Output of a DFT surrogate for real and hypothetical materials

At the ML-r2SCAN+U+rVV10 level, Br2CeCl4U [Pm] shows an effective mass of holes of 23.3 m_e.

According to ML-DFT-r2SCAN, non-crystalline Hf31.6Sc5.8Zr1.6O32.9N28.1 (remark: a learned potential made the glass) has a DC dielectric constant of 24.7.

At the ML-DFT-r2SCAN level, the (100) surface of HfMoO5 [C2/c] shows a VBM depth below vacuum of 7.54 eV.

According to an ML model of the study of a defect (r2SCAN+rVV10, against HSE06's band edges), Al on Sn's site in SnS2 [P63mc] (remark: further charges may be stable) has a defect formation energy E_f (EF at midgap, most favorable chemical potentials) of 0.89 eV.

According to ML-DFT-r2SCAN, non-crystalline Si16.3Al13.9La10.6O39.1N20.1 (remark: a learned potential made the glass) has an estimated Eg including tail states of 3.10 eV.

According to ML-r2SCAN+rVV10, HgMn(SCN)4 [I-4] has a G-modulus of 4.71 GPa.

At the ML-DFT-r2SCAN level, Si3Ni9Bi3H8 [Fm-3] shows a G-modulus of 37.9 GPa.

At the ML-r2SCAN+rVV10 level, Ba3Cd3Ga2H2Se10 [P-1] shows an electron effective mass m* of 0.274 m_e.

According to ML-r2SCAN+rVV10 with HSE06 band edges, KMgF3(100) [Pm-3m] covered by Ni3Si(110) [Pm-3m] (remark: this method failed a lab check) has a Schottky barrier height for electrons of 3.83 eV.

At the ML-r2SCAN with hybrid band edges level, a-Zr0.6Y0.4O1.8/Ga2AsSb (remark: a learned potential made the glass; this method failed a lab check) shows a ΔEc (insulator relative to the semiconductor) of 2.20 eV.

According to ML-r2SCAN+rVV10, the LiF(100) [Fm-3m]/Mg3P2(100) [Ia-3] interface (remark: this method failed a lab check) has a work of separation of 0.42 J/m².

According to ML-HSE06 with spin–orbit coupling, the InxGa1−xAs (x = 0.0625)/GaAs1−xPx (x = 0.1875) heterojunction on a (110) GaAs substrate (remark: this method failed a lab check) has a conduction band discontinuity ΔEc (positive if higher in the second layer) of 0.12 eV.

According to ML-DFT-r2SCAN, amorphous iron-nickel-tantalum (64 at.% Fe, 18 at.% Ni and 18 at.% Ta) (remark: a learned potential made the glass) has a density (d) of 10.30 g/cc.

According to an ML model of a dielectric-dependent hybrid with spin–orbit coupling, the β-Ga2O3/β-(AlxGa1−x)2O3 (x = 0.75) heterojunction on a (001) β-Ga2O3 substrate (remark: this method failed a lab check) has a conduction band discontinuity ΔEc (positive if higher in the second layer) of 1.26 eV.

At the ML-r2SCAN+rVV10 level, Br3CoH24N4Sn14 [P-1] shows an effective mass of holes of 2.91 m_e.

At the ML-r2SCAN+rVV10 with HSE06 band edges level, an AlWO4(20-1) [C2/m]/BN(0001) [P6_3/mmc] heterostructure shows a valence band discontinuity ΔEv (positive if higher in the film) of -0.99 eV.

According to ML-DFT-r2SCAN, O6Sr2TbTe [C2/c] has an enthalpy of formation of -2.66 eV per atom.

At the ML model of the study of adsorption in HSE06+D4 (starting from r2SCAN's structures) level, the (102) surface of Mn3PdZn2As3 [Amm2] shows a H adsorption energy (HSE06+D4) of -0.27 eV.

At the ML-DFT-HSE06 level, C12H16N6Zn [Fddd] shows an estimated band gap of 4.41 eV.

According to ML-DFT-r2SCAN, Ba3Re/a-HfO2 (remark: a learned potential made the glass) has a work of separation W_sep without relaxation of 2.44 J/m².

At the ML-DFT-HSE06 level, the (10-1) surface of MgHf2P12 [C2/c] (from the bulk band edges) shows a VBM depth below vacuum of 5.54 eV.

According to ML-r2SCAN+rVV10, a (0 0 1) slab of P2SeSr4 [Pnma] has a VBM depth below vacuum of 2.79 eV.

At the ML-DFT-r2SCAN level, VNi2Ga/InP(110) shows a specific interfacial energy of 0.43 J/m².

At the ML-DFT-PBEsol level, the neutral N vacancy (VN) in scandium titanium nitride (Sc5Ti5N4) [P-3m1] (N-rich) shows a formation energy E_f of 4.62 eV.